Estimates from a network trained on simulations

Formula, Symmetry, Method, Lowest plasmon [eV]
Ni5AuZr4, P4/mmm, ML-r²SCAN, 13.9